ML estimates for real and hypothetical materials (not calculations).

ML-r2SCAN meta-GGA run on Ca₂HfO₄ in Pbam finished: electronic part of the relative permittivity at the r²SCAN level = 3.74
ML-r2SCAN+rVV10 run on 2L-SbBiSe₃ (remark: this method failed a lab check) finished: work of adhesion = 0.290 J m⁻²